Calculated results with some random noise added

Compound	Space group	System	Functional	Remark	Result
wurtzite GaN	-	complex of Fe substituting for Ga and a Sn_Ga substitution	approximate HSE06	-	binding energy with pair and constituents neutral 0.84 eV
α-Al2O3	R-3c	Mg occupying one Al site next to one Hf atom in place of a host Al atom	approximate HSE06	-	reaction energy gain for Hf_Al(-1) + Mg_Al(-1) → Hf_Al–Mg_Al(-2) -0.02 eV
4H-SiC	-	P atom occupying a C site beside Be substituting for Si	approximate HSE06	-	binding energy with pair and constituents neutral 4.25 eV
rhombohedral LaAlO3	-	first-neighbour pair formed by a vacancy left by a missing La atom and the O monovacancy	approximate HSE06	-	fixed-charge binding energy for v_La(0) + v_O(+2) → v_La–v_O(+2) 0.38 eV
zinc-blende GaAs	-	O on As's site next to interstitial H	approximate HSE06	-	fixed-charge binding energy (q = 0) 1.85 eV
Si-I	-	1NN complex of the Zn-on-Si substitution with Bi occupying one Si site	approximate HSE06	-	binding energy in the neutral charge state 2.01 eV
monoclinic ZrO2	-	Ge_Zr-Sr_Zr complex	approximate HSE06	the host may rearrange around Ge_Zr–Sr_Zr(0); the host may rearrange around Sr_Zr(0)	binding energy associated with Ge_Zr(0) + Sr_Zr(0) → Ge_Zr–Sr_Zr(0) 1.27 eV
diamond (C)	-	B_C substitutional defect in the first coordination shell of the C monovacancy	approximate HSE06	-	binding energy (positive if they attract) (B_C(-1) + v_C(+1) → B_C–v_C(0)) 2.11 eV
zinc-blende GaP	F-43m	N occupying one P site adjacent to the Cd_Ga substitutional defect	approximate HSE06	-	binding energy (Fermi level at mid-gap) 0.31 eV
polar orthorhombic HfO2	-	Mg in place of one Hf atom beside a F_O substitution	approximate HSE06	the host may rearrange around F_O–Mg_Hf(+2); a lower state of F_O–Mg_Hf(+2) may be missing; the host may rearrange around Mg_Hf(+1)	binding energy when E_F lies at the host's own trapped hole's level -0.28 eV
wurtzite ZnO	P63mc	Cu_Zn-S_O complex	approximate HSE06	Cu_Zn–S_O can rearrange into a lower defect	complex binding energy for total charge +1 0.5 eV
bulk 2H-MoS2	-	F at a S site paired with substitutional W on the Mo sublattice	approximate HSE06	-	binding energy of the +1 complex 0.11 eV
β-Si3N4	-	nearest-neighbor pair of a H atom at an interstitial site and a vacant N site	approximate HSE06	the host may rearrange around v_N–H_i(0)	binding energy (positive if they attract) (v_N(-1) + H_i(+1) → v_N–H_i(0)) 2.86 eV
HfZrO4	Pc	nitrogen substituting for oxygen beside lanthanum in place of one hafnium atom, an ordered alloy	approximate HSE06	La_Hf–N_O(+4) has rearranged away from the named sites; La_Hf–N_O(+4) may not be converged; the host may rearrange around N_O(+5); N_O(+5) may not be converged	binding energy of the complex formed via La_Hf(-1) + N_O(+5) → La_Hf–N_O(+4) 1.47 eV
alpha-SnO	P4/nmm	In on Sn's site next to N on O's site	approximate HSE06	-	binding energy for E_F pinned at mid-gap -0.03 eV
quartz-type GeO2	-	Si on Ge's site next to Y on Ge's site	approximate HSE06	Si_Ge–Y_Ge can rearrange into a lower defect; Y_Ge can rearrange into a lower defect	neutral-state association energy 0.22 eV